compound; space group; theory; remark; highest Γ-point phonon frequency [cm⁻¹]
hexagonal BeO (beryllium oxide); P6₃mc, no. 186; ML-DFT-r2SCAN; without LO-TO splitting; 887